Machine-learning estimates (not simulated directly)

Formula, Space group, Case, Functional, Remark, Result
CrMnC2, #166, -, ML-DFT-r2SCAN, -, formation energy 0.10 eV/atom
"Al0.9375Ga0.0625As0.3125P0.25Sb0.4375/Zn0.25Cd0.1875Mg0.5625Se heterostructure, strained to Ge (110)", -, -, ML-HSE06 + SOC, this method failed a lab check, valence band lineup (first layer measured from the second layer) 1.56 eV
Hf7ZrTe8O8, #4, -, ML-DFT-r2SCAN, -, static dielectric constant κ 18.0
BaLa4O6, Cmcm, (001) surface, ML-DFT-r2SCAN, -, WF 2.59 eV
Na5AgP2, #194, -, ML-DFT-r2SCAN, -, "directionally averaged lattice thermal conductivity κl at room temperature for a monoisotopic composition (Peierls–Boltzmann equation, r2SCAN) 1.44 W/(m·K)"
Al3ZnCr3Ga2Fe5, #12, -, ML-DFT-r2SCAN, -, formation energy -0.05 eV/atom
amorphous P0.9Ta0.1O2.5 deposited on GaN, -, -, ML-r2SCAN with hybrid band edges, a learned potential made the glass; this method failed a lab check, conduction band lineup (insulator measured from the semiconductor) 4.31 eV
Hf4PC2Bi, #187, -, ML-DFT-r2SCAN, -, predicted energy gap 0.00 eV
AgTe2, #12, -, ML-r2SCAN+rVV10, -, G-modulus 15.1 GPa
Cu4Si5Pb6S20, #2, -, "ML-HSE06 with spin-orbit coupling where it matters, averaged at 300 K, over all directions", -, average hole effective mass (HSE06) 2.78 m0
RbSrZr2O5, #9, -, ML-r2SCAN+U, -, effective mass of holes 1.55 m0
Ba2TaMn2VO9, #26, -, ML-DFT-r2SCAN, -, K0 120 GPa
SrPdTa2, #63, -, ML-DFT-r2SCAN, -, G-modulus 28.3 GPa
non-crystalline Ta0.45Si0.42Sr0.13O2.09, -, -, ML-r2SCAN with HSE06's shift, a learned potential made the glass; this method failed a lab check, predicted Tauc gap energy ET 5.06 eV
SrAl4O7, C2/c, -, ML-DFT-r2SCAN, -, static dielectric constant κ 7.9
Fr3Cs3Al4I18, #8, -, ML-DFT-HSE06, -, predicted energy gap 4.04 eV